Machine-learning estimates, not calculations

According to ML-estimated r2SCAN+rVV10, Fm-3m Au(100) on I4/mcm W2B(211) has a work of separation per unit area of 3.3 J m-2. At the ML-estimated r2SCAN+rVV10 level, a cubic PmPo(100)/Heusler Co2MnSn(100) junction shows a work of separation per unit area of 2.4 J m-2. According to ML-estimated r2SCAN+rVV10, a cubic carbon(111)/cubic boron arsenide (111)B junction has a work of separation per unit area of 3.4 J m-2. At the ML-estimated r2SCAN+rVV10 level, Fm-3m Al(100) on I41/amd Zr9S2(001) shows a work of separation per unit area of 3.6 J m-2. According to ML-estimated r2SCAN+rVV10, an orthorhombic CaAg(010)/orthorhombic molybdenum diphosphide (010) junction has a work of separation per unit area of 1.8 J m-2. At the ML-estimated r2SCAN+rVV10 level, a tetragonal Sr4As2O(101)/rhombohedral RbSmS2(0001) junction shows a work of separation per unit area of 0.6 J m-2. At the ML-estimated r2SCAN+rVV10 level, a fcc rhodium(111)/bcc molybdenum(110) junction shows a work of separation per unit area of 5.6 J m-2. According to ML-estimated r2SCAN+rVV10, a trigonal cadmium metaarsenate (10-10)/orthorhombic Si2CN4(100) junction has a work of separation per unit area of 1.8 J m-2. According to ML-estimated r2SCAN+rVV10, P41212 TeO2(110) on C2/c BiO2(111) has a work of separation per unit area of 0.9 J m-2. At the ML-estimated r2SCAN+rVV10 level, Al-terminated 211 MAX-type Ti2AlN(0001) with a gallium(010) overlayer (remark: this method has passed no lab check, and failed one on pairs that react) shows an interface separation energy of 2 J m-2. At the ML-estimated r2SCAN+rVV10 level, a tetragonal titanium trialuminide (112)/hexagonal lithium arsenide (0001) junction (remark: this method failed a lab check: work of separation) shows a work of separation per unit area of 0.9 J m-2. According to ML-estimated r2SCAN+rVV10, a cubic Ca3SnO(100)/hexagonal aluminum nitride (10-10) junction has a work of separation per unit area of 1.7 J m-2. According to ML-estimated r2SCAN+rVV10, a tetragonal CuAu(101)/rhombohedral titanium(III) oxide (11-20) junction has a work of separation per unit area of 1.9 J m-2. According to ML-estimated r2SCAN+rVV10, a hexagonal yttrium diboride (10-11)/fcc platinum(100) junction has a work of separation per unit area of 4.6 J m-2. According to ML-estimated r2SCAN+rVV10, an orthorhombic AgCu2PS4(010)/orthorhombic calcium hydride (011) junction has a work of separation per unit area of 1 J m-2. At the ML-estimated r2SCAN+rVV10 level, a tetragonal CuMnAs(001)/trigonal dititanium oxide (10-10) junction shows a work of separation per unit area of 3.8 J m-2.